{"formula": "Cs2Rh3Se4", "sg": "Fmmm, orthorhombic", "case": "zirconium on the cesium site (Zr_{Cs})", "xc": "ML-DD-RSH-CAM", "remark": "further charges may be stable", "transition level above valence band (+1/0) [eV]": 1.49}